According to ML-r²SCAN, YGa6 on Si(110) has an interface energy of 0.50 J/m^2.
According to ML-r²SCAN, a Ni$_2$B/AlAs(110) stack has an interface energy of 1.28 J/m^2.
At the ML-r²SCAN level, a ScGa/GaN(0001) stack shows an interface energy of -0.19 J/m^2.
According to ML-r²SCAN, a VNi$_2$/Ga$_2$AsSb(110) stack has an interface energy of 0.77 J/m^2.
According to ML-r²SCAN, a Mo$_2$S$_3$/InP(110) stack has an interface energy of 0.55 J/m^2.
At the ML-r²SCAN level, Pd3P on InGaP2(110) shows an interface energy of 0.48 J/m^2.
At the ML-r²SCAN level, a Ca/CdZnTe$_2$(110) stack shows an interface energy of -3.71 J/m^2.
At the ML-r²SCAN level, ErS on diamond(111) shows an interface energy of 3.07 J/m^2.
At the ML-r²SCAN level, a Mo$_2$B/4H-SiC(000$\bar{1}$) stack shows an interface energy of 2.48 J/m^2.
According to ML-r²SCAN, a Zr$_2$Ga/α-Ga$_2$O$_3$(0001) stack has an interface energy of -3.45 J/m^2.
According to ML-r²SCAN, a Nb$_3$Rh/AlP(110) stack has an interface energy of 0.78 J/m^2.
At the ML-r²SCAN level, an α-FeSi$_2$/Ge(111) stack shows an interface energy of 1.58 J/m^2.